These calculated values have been blurred a little, so none is exact

Within approximate HSE, a pair made of a phosphorus monovacancy and zinc at the indium position (VP–ZnIn) in InP is found to have a binding energy (positive if they attract) (Zn_In(-1) + v_P(+1) → Zn_In–v_P(0)) of 0.51 eV.
Y on Ca's site next to a vacancy of Ca in CaF2 in Fm-3m was studied in approximate HSE (remark: the host may rearrange around Y_Ca(-1)), where its binding energy (positive if they attract) (Fermi level at the conduction band's bottom) equals -0.29 eV.
N on O's site next to Si on Y's site in cubic Y2O3 in Ia-3 was studied in approximate HSE, where its binding energy (positive if they attract) (N_O(-1) + Si_Y(-1) → N_O–Si_Y(-2)) equals 0.44 eV.
Sc on Hf's site next to interstitial H in monoclinic HfO2 in P21/c was studied in approximate HSE (remark: the host may rearrange around Sc_Hf(+1)), where its binding energy (positive if they attract) (Fermi level at the host's own trapped hole's level) equals 0.03 eV.